Crystal	Symmetry	Case	Method	Remark	Result
a-Si0.47La0.31Na0.22O1.515	-	-	ML-r2SCAN+rVV10	a learned potential made the glass	mass density 3.97 g cm⁻³
W2InC	#194	-	ML-DFT-r2SCAN	-	r2SCAN plasma frequency 5.33 eV
CaMnSiS4	I-4	neutral Ca vacancy, Ca-rich	ML-r2SCAN+rVV10	-	formation enthalpy 6.50 eV
a-SiSrTaOxNy (Si:Sr:Ta = 41:29:30, O:N = 68:32)	-	-	ML-DFT-HSE06	a learned potential made the glass	estimated band gap Eg including band-tail states 3.70 eV
rhombohedral KLaO2 (10-14)/rhombohedral AlF3 (01-12)	-	-	ML-r2SCAN+rVV10 with HSE06 band edges	-	valence band offset Ev(film) − Ev(substrate) 6.79 eV
a-Ga11S66Sb23	-	-	ML-r2SCAN+D3	a learned potential made the glass	formation energy -0.27 eV/atom
ErScZnSi2	#160	-	ML-DFT-r2SCAN	4f levels left out	estimated Eg 0.00 eV
Li2Te	Fm-3m	Li vacancy	ML-DFT-HSE06	further charges may be stable	transition level ε(0/-) measured from the VBM 0.44 eV
GeSbTe	#52	-	ML-r2SCAN+rVV10	-	formation energy -0.01 eV/atom
GaNbO4 (gallium niobate)	#12	N_{O}	ML-r2SCAN with HSE06 band edges	further charges may be stable	transition level ε(+/0) measured from the VBM 1.25 eV
YAl2	P6/mmm	-	ML-DFT-r2SCAN	-	modulus of elasticity in shear 63 GPa
Pa4Ti2Pt2RhW3	#6	(111) face	ML-DFT-r2SCAN	-	specific surface energy 2.06 J m-2